Surrogate-model predictions (not simulated directly).

We ran ML-r2SCAN+U on a monoclinic CuNi2(AsO4)2(100) slab (P2_1/c, no. 14) (from the bulk band edges) and found that its ionization energy is 7.9 eV.